Estimates for ideal, clean interfaces

surrogate r2SCAN+rVV10 run on I4/mmm VNi3(001) grown on Pnma SrNbO3(010) finished: work of separation = 3.05 J/m²
surrogate r2SCAN+rVV10 run on Pnma Ir2Si(001) on Fd-3m HfMo2(100) finished: work of separation = 5.51 J/m²
surrogate r2SCAN+rVV10 run on P4/mmm CoPt(001) grown on Pm-3m ZrIr3(100) finished: work of separation = 4.97 J/m²
surrogate r2SCAN+rVV10 run on Si3N4(10−10) (α-silicon nitride type) covered by CuZn(110) (remark: this method failed its lab check) finished: work of separation = 2.1 J/m²
surrogate r2SCAN+rVV10 run on P6/mmm MgB2(10-11) grown on Fd-3m LuRh2(110) finished: work of separation = 3.45 J/m²
surrogate r2SCAN+rVV10 run on P4/mmm NbRu(110) on P63/m Nb3Se4(10-10) finished: work of separation = 2.05 J/m²
surrogate r2SCAN+rVV10 run on Pnma SrNbO3(010) grown on P4_2/ncm AuBr(001) (remark: this method failed a lab check: work of separation) finished: work of separation = 0.95 J/m²
surrogate r2SCAN+rVV10 run on Pm-3m ZrRh3(100) grown on P4_12_12 MgAs4(100) (remark: this method failed a lab check: work of separation) finished: work of separation = 3.2 J/m²
surrogate r2SCAN+rVV10 run on Pm-3m Ba3SnO(100) grown on Cmcm LaRh(010) finished: work of separation = 1.14 J/m²
surrogate r2SCAN+rVV10 run on Pm-3m YMg(100) grown on Fm-3m GdSb(100) finished: work of separation = 2.42 J/m²
surrogate r2SCAN+rVV10 run on R-3m Sb(0001) grown on R-3m RbHoSe2(0001) (remark: this method failed a lab check: work of separation) finished: work of separation = 0.22 J/m²
surrogate r2SCAN+rVV10 run on Fm-3m CaSe(100) grown on I-42d CdSnAs2(100) finished: work of separation = 0.33 J/m²
surrogate r2SCAN+rVV10 run on I4/mmm TiGa3(112) on P-4m2 Si3Ge(112) [diamond structure (110)] (remark: this method failed a lab check: work of separation) finished: work of separation = 2.31 J/m²
surrogate r2SCAN+rVV10 run on P63/mmc Co(0001) on P42/mnm MgF2(101) (remark: this method failed a lab check: work of separation) finished: work of separation = 0.53 J/m²
surrogate r2SCAN+rVV10 run on P2_1/m TaSe3(10-1) grown on Fm-3m Co2MnSn(111) finished: work of separation = 1.82 J/m²
surrogate r2SCAN+rVV10 run on Pm-3m PdCu3(100) grown on R-3 NiTiO3(0001) (remark: this method failed a lab check: work of separation) finished: work of separation = 1.59 J/m²